compound  symmetry  method  remark  result
HgMnF6  R-3  ML-r2SCAN+U  -  me* 1.92 m_0
amorphous Si0.61P0.2Y0.19O1.02N0.65  -  ML-r2SCAN+rVV10  a learned potential made the glass  material density 3.26 g/cm³